Provenance: each value below was estimated by a machine-learned model emulating the named method, and none was calculated or measured. Some random noise has been added.

The ML-HSE06 defect-pair binding energy for θ-Al2O3 containing an extra Ru atom between lattice sites and interstitial H as nearest neighbours (remark: all defects neutral) is about 1.4 eV.
When one S atom in place of a host As atom and Cl at a site normally held by As on neighbouring sites in zinc-blende AlAs is treated with ML-HSE06, the complex binding energy (sum of the two neutral formation energies minus that of the neutral pair) is 0.4 eV.
Checked the ML-r2SCAN relaxed separation work (lower of the values for leaving the impurity on the film or on the substrate) for the Pt(111)/CuAl2-type Ni2B(101) boundary decorated with 0.50 ML of H (remark: not checked against measurements) and got about 2.7 J/m2.
With exchange and correlation described by ML-r2SCAN, the work of separation after relaxation for Cu(111) in contact with anti-rutile-type Ti2N(111) across an interface containing an amount of Zr equivalent to 0.45 ML (remark: not checked against measurements) is 3.0 J/m².
Modelling a defect pair in germanium with a single Cu interstitial next to the Ni_i defect with ML-HSE06, one finds that the binding energy (energy released when two neutral defects form a neutral pair) is 0.8 eV.
Based on ML-r2SCAN+rVV10, the work of separation for TiO2(110) (rutile structure) coated with Rh(001), with 6.5e14 atoms/cm² of B at the boundary (remark: this method failed a lab check: a work of adhesion's change between two substrates) is estimated at 1.38 J/m².
The interfacial work of separation obtained with ML-r2SCAN for Mo(110) deposited over 7.5 atoms/nm² of S on SiO2(100) (rutile structure) (remark: not checked against measurements) is about 0.12 J/m².
For reference, the ML-r2SCAN interface segregation energy for the N_Si substitutional defect sitting between the ScGa3 (relaxed from COD 1523115) film and the Si(110) surface (remark: an idealized interface) is -2.6 eV.
Applied to one Si atom in place of a host Ge atom at the W/Ge(111) interface (remark: an idealized interface), ML-r2SCAN gives the segregation energy (energy change on moving the dopant from inside the semiconductor to its most stable interface site) as -0.13 eV.
Next is the first-neighbour pair formed by the Sc interstitial and substitutional Ca in Si (remark: all defects neutral), where ML-HSE06 puts the pairwise binding energy at 3.10 eV.
In the ML-HSE06 description of Au substituting for Si adjacent to the Al interstitial in SiGe, ordered as zinc blende (the real alloy is random) (remark: all defects neutral), the pairwise binding energy is 2.6 eV.
For a single Nb atom replacing Si next to La at a site normally held by Ge in SiGe, ordered as zinc blende (the real alloy is random), we find the ML-HSE06 neutral complex binding energy to be about 3.6 eV.
